# Learned estimates of DFT results for materials that may not exist (not first-principles results)

When amorphous Si40La24B22Y14 oxide is calculated with ML-r²SCAN+rVV10 (remark: a learned potential made the glass), the mean bond distance is 2.041 Å. We ran ML-r²SCAN+rVV10 on a-Zn30.6In8.5Si3.1Sn2.7O55.1 (remark: a learned potential made the glass) and found that its mean bond distance is 2.010 Å. When a-Nb13.8Si8Al6.1Sn4.2O67.9 is calculated with ML-r²SCAN+rVV10 (remark: a learned potential made the glass), the mean bond distance is 1.868 Å. We ran ML-r²SCAN+rVV10 on a-HfAgTeS (atomic ratio Hf:Ag:Te:S = 28:15:30:27) (remark: a learned potential made the glass) and found that its mean bond distance is 2.699 Å. We ran ML-r²SCAN+rVV10 on amorphous Lu95Ni5 oxide (remark: a learned potential made the glass) and found that its mean bond distance is 2.225 Å. We ran ML-r²SCAN+rVV10 on a-Zr–Si–O–N (32.6 at.% Zr, 5.3 at.% Si, 34.8 at.% O and 27.3 at.% N) (remark: a learned potential made the glass) and found that its mean bond distance is 2.118 Å. We ran ML-r²SCAN on CoHfMoB metallic glass (atomic ratio Co:Hf:Mo:B = 67:20:7:6) (remark: a learned potential made the glass) and found that its mean bond distance is 2.626 Å. When a-AgSiSbTe (atomic ratio Ag:Si:Sb:Te = 7:14:15:64) is calculated with ML-r²SCAN+rVV10 (remark: a learned potential made the glass), the mean bond distance is 2.760 Å. When a-BPC (atomic ratio B:P:C = 38:52:10) is calculated with ML-r²SCAN (remark: a learned potential made the glass), the mean bond distance is 2.099 Å. When amorphous Si56Hf44 oxynitride with 59% N is calculated with ML-r²SCAN+rVV10 (remark: a learned potential made the glass), the mean bond distance is 1.942 Å. When amorphous Zn62Ti26Si12 oxide is calculated with ML-r²SCAN+rVV10 (remark: a learned potential made the glass), the mean bond distance is 1.936 Å. We ran ML-r²SCAN+rVV10 on a-SiC:H (21 at.% Si, 61 at.% C and 18 at.% H, 2.574 g/cc) (remark: a learned potential made the glass) and found that its mean bond distance is 1.720 Å.